Estimated by a model fitted to DFT

compound  symmetry  case  method  remark  result
monoclinic HfO2  P21/c  nearest-neighbor pair of a Cu atom at an interstitial site and a Re_Hf substitution  ML-HSE06  shallow levels aren't counted  transition level above valence band (+1/0) 4.35 eV
bixbyite Y2O3  -  Be on Y's site next to Zn on Y's site  estimated HSE06  shallow levels aren't counted  transition level above valence band (+1/0) 1.07 eV
quartz (SiO2)  P3221  B on Si's site next to P on O's site  ML-estimated HSE06  shallow levels aren't counted  ε(+2/+1) − E_V 1.61 eV
diamond (C)  -  Te at a site normally held by C in the first coordination shell of substitutional B on the C site  estimated HSE06  shallow levels aren't counted  +1/0 ionization level above the VBM 4.09 eV
wurtzite AlN  P63mc  complex of the Ca_Al substitutional defect and an extra Mn atom between lattice sites at nearest-neighbour separation  ML-estimated HSE06  shallow levels aren't counted  position of the 0/-1 level above the VBM 3.87 eV
cubic GaP  -  Cd on Ga's site next to W on Ga's site  ML-HSE06  shallow levels aren't counted  thermodynamic charge transition level (+1/0) from the valence band 0.88 eV
HfSiO4  I41/amd  S on O's site next to Si on O's site  ML-predicted HSE06  shallow levels aren't counted  E(+4/+2) − E_VBM 2.53 eV
zinc-blende ZnTe  -  In on the Zn sublattice directly beside C substituting for Te  ML-estimated HSE06  shallow levels aren't counted  +1/-1 thermodynamic level (from VBM) 0.01 eV